Surrogate-model predictions

| Formula | Space group | Case | Functional | Remark | Result |
|---|---|---|---|---|---|
| bixbyite In2O3 | Ia-3 | nearest-neighbour pair of Ta substituting for In and Zn substituting for In | ML-estimated HSE06 | shallow levels aren't counted | +2/+1 level, VBM-referenced 0.21 eV |
| alpha-quartz SiO2 | P3221 | Cr_i-H_i pair | ML-estimated HSE06 | - | binding energy of the pair in charge state 0 2.51 eV |
| 3C-SiC | - | nearest-neighbour configuration of the B-on-C substitution and the Be interstitial | estimated HSE06 | - | charge-neutral pair binding energy 3.31 eV |
| monoclinic HfO2 | - | Ca_Hf-Fe_Hf complex | surrogate HSE06 | shallow levels aren't counted | (-3/-4) level measured from the valence band maximum 3.94 eV |